Estimates for ideal, clean interfaces

Within surrogate r2SCAN+rVV10, CuAu(101)/W-terminated W2B(001) (CuAl2 type) (remark: this method has passed no lab check, and failed one on pairs that react) is found to have a work of separation of 4.17 J m-2.
Within surrogate r2SCAN+rVV10, Pnnm Ti2Se(010) on P63/mmc Lu(0001) is found to have a work of separation of 2.96 J m-2.
Pm-3n Nb3Te(110) on P63mc CdS(11-20) was studied in surrogate r2SCAN+rVV10 (remark: this method failed a lab check: work of separation), where its work of separation equals 2.36 J m-2.
Within surrogate r2SCAN+rVV10, rhombohedral BaSnF6(11-20) with a cubic Nb3Ge(111) overlayer (remark: this method failed a lab check: work of separation) is found to have a work of separation of 1.33 J m-2.
hexagonal TiB2(10-11) with a cubic ZrN(100) overlayer was studied in surrogate r2SCAN+rVV10, where its work of separation equals 2.27 J m-2.
tetragonal Ti2N(210) with a TaN(10-11) (P-6m2) overlayer was studied in surrogate r2SCAN+rVV10, where its work of separation equals 4.05 J m-2.
Within surrogate r2SCAN+rVV10, rhombohedral ZnSnF6(11-20) with a hexagonal TaB2(0001) overlayer (remark: this method failed a lab check: work of separation) is found to have a work of separation of 1.84 J m-2.
Na(110)/Y2SiO5(001) (X2 oxyorthosilicate type) was studied in surrogate r2SCAN+rVV10 (remark: this method failed a lab check: a work of adhesion's change between two substrates), where its work of separation equals 0.72 J m-2.
Within surrogate r2SCAN+rVV10, P42/mnm TiO2(100) on Fm-3m CoO(100) is found to have a work of separation of 1.19 J m-2.
cubic CoAl(110) with a hexagonal MoN(10-10) overlayer was studied in surrogate r2SCAN+rVV10, where its work of separation equals 3.5 J m-2.
tetragonal CoF2(100) with a cubic Pd16S7(110) overlayer was studied in surrogate r2SCAN+rVV10 (remark: this method failed a lab check: work of separation), where its work of separation equals 0.84 J m-2.
Within surrogate r2SCAN+rVV10, cubic LuN(100) with a cubic Nb3Au(100) overlayer (remark: this method failed a lab check: work of separation) is found to have a work of separation of 2.21 J m-2.
P63/mmc Ti2GaN(10-11) on R-3c Ni3C(10-14) was studied in surrogate r2SCAN+rVV10, where its work of separation equals 3.84 J m-2.
Ibam SiS2(010) on I4/mmm Rb2HgO2(101) was studied in surrogate r2SCAN+rVV10, where its work of separation equals 0.17 J m-2.
Within surrogate r2SCAN+rVV10, cubic CdS(100) with a cubic AlSb(110) overlayer is found to have a work of separation of 0.95 J m-2.
hexagonal WS2(0001) with a tetragonal MnPt(001) overlayer was studied in surrogate r2SCAN+rVV10 (remark: this method failed a lab check: work of separation), where its work of separation equals 1.12 J m-2.
cubic TiTc(110) with a tetragonal Ti5Te4(110) overlayer was studied in surrogate r2SCAN+rVV10, where its work of separation equals 2.17 J m-2.
trigonal Mg3Sb2(0001) with a cubic Pt(110) overlayer was studied in surrogate r2SCAN+rVV10 (remark: this method failed a lab check: work of separation), where its work of separation equals 3.33 J m-2.
Fd-3m HfMo2(111) on Fd-3m Ge(111) was studied in surrogate r2SCAN+rVV10 (remark: this method failed a lab check: work of separation), where its work of separation equals 3.35 J m-2.
tetragonal BiOBr(001) with an orthorhombic LiC(112) overlayer was studied in surrogate r2SCAN+rVV10, where its work of separation equals 0.35 J m-2.
Within surrogate r2SCAN+rVV10, Rh(001) on Ti-ended Ti2AlN(0001) (211 MAX structure) (remark: this method has passed no lab check, and failed one on pairs that react) is found to have a work of separation of 6.83 J m-2.
hexagonal YSi2(10-10) with a tetragonal Sr2Nb5O9(001) overlayer was studied in surrogate r2SCAN+rVV10, where its work of separation equals 1.22 J m-2.
cubic HoHg(110) with a cubic NdMg2(100) overlayer was studied in surrogate r2SCAN+rVV10, where its work of separation equals 2 J m-2.
Cmc21 K2Se3(110) on P42/mnm MgF2(110) was studied in surrogate r2SCAN+rVV10, where its work of separation equals 0.47 J m-2.
Within surrogate r2SCAN+rVV10, tetragonal HfO2(100) with a rhombohedral PtCoO2(01-12) overlayer (remark: this method failed a lab check: work of separation) is found to have a work of separation of 1.48 J m-2.
Within surrogate r2SCAN+rVV10, monoclinic Ti8Se3(001) with a cubic Cu(100) overlayer is found to have a work of separation of 2.97 J m-2.
Pnnm FeAs2(101) on Pm-3m BaSnO3(100) was studied in surrogate r2SCAN+rVV10, where its work of separation equals 1.83 J m-2.
hexagonal HfB2(11-20) with a hexagonal WN(10-10) overlayer was studied in surrogate r2SCAN+rVV10, where its work of separation equals 2.35 J m-2.
Within surrogate r2SCAN+rVV10, cubic NbRuSb(100) with a tetragonal MgSiAs2(001) overlayer is found to have a work of separation of 2.3 J m-2.
Within surrogate r2SCAN+rVV10, tetragonal Ba3In2O6(001) with a cubic Co2MnGe(111) overlayer (remark: this method failed a lab check: work of separation) is found to have a work of separation of 1.5 J m-2.
monoclinic ZrS3(001) with a hexagonal Pt2B(0001) overlayer was studied in surrogate r2SCAN+rVV10 (remark: this method failed a lab check: work of separation), where its work of separation equals 1.18 J m-2.
Within surrogate r2SCAN+rVV10, cubic HgF2(110) with a tetragonal PbTiO3(100) overlayer is found to have a work of separation of 1.55 J m-2.